The following values are all machine-learning estimates of the named functional's results, rather than calculations or measurements. Some random noise has been added.

For the sequential binding energy (energy with which the preformed neutral cluster holds one further neutral interstitial) of one Na atom in an interstitial position held at a vacancy with three Al on neighbouring lattice sites in germanium, ML-HSE06 yields 1.1 eV.
The ML-HSE06 number for the stepwise interstitial binding energy of Ge containing one Hf atom in an interstitial position attached to the vacancy-dopant cluster SV (remark: all defects neutral) is 3.6 eV.
[ML-HSE06] The attachment energy (one extra neutral interstitial joining a neutral cluster, positive if bound) for Si containing the Fe interstitial attached to a vacancy with two S on neighbouring lattice sites is about 2.3 eV.
If ML-HSE06 is used for the Au_i defect added to a vacancy with two Mg on neighbouring lattice sites in germanium, the resulting interstitial detachment energy (cost of moving the added interstitial far from the cluster, all species neutral) is 3.0 eV.
For the binding energy (energy released when two neutral defects form a neutral pair) of one O atom in place of a host Si atom and Sn occupying one Ge site side by side in SiGe, ordered as zinc blende (the real alloy is random), ML-HSE06 yields 1.0 eV.
For C at an interstitial site and the Mn_i defect side by side in Ge (Fd-3m), the binding energy (separated minus paired, all defects neutral) at the ML-HSE06 level of theory is 2.72 eV.
For Bi at a site normally held by Ge adjacent to substitutional Mo in Ge (remark: all defects neutral), the binding energy at the ML-HSE06 level of theory is 0.9 eV.
Within the ML-HSE06 approximation, the sequential binding energy (energy with which the preformed neutral cluster holds one further neutral interstitial) for an extra W atom between lattice sites trapped by a vacancy with two Ge on neighbouring lattice sites in silicon takes the value about 3.04 eV.
The neutral-state binding energy for a single Ni atom replacing Si with a single N atom replacing Si as its nearest neighbour in SiGe (F-43m), according to ML-HSE06, is about 1.4 eV.
Result for S on the Ge sublattice directly beside the Mn_Ge substitutional defect in SiGe (F-43m), ML-HSE06 level, neutral binding energy (referenced to the two isolated neutral defects, positive if pairing is favoured): 1.8 eV.
We consider Zr substituting for Si with the Hf_Ge substitutional defect as its nearest neighbour in SiGe, for which the ML-HSE06 neutral-pair binding energy is 2.28 eV.
Applied to the Sb3SnV complex in germanium, ML-HSE06 gives the total neutral-cluster binding energy as 5.1 eV.
As for SiGe, ordered as zinc blende (the real alloy is random) containing the Hf interstitial and one Ru atom in place of a host Si atom as nearest neighbours, the pair binding energy (neutral charge states, negative if unbound) with ML-HSE06 comes out at 1.86 eV.
The short answer is that the ML-HSE06 neutral-pair binding energy for P substituting for Ge immediately neighbouring Zn on the Ge sublattice in SiGe is 1.45 eV.
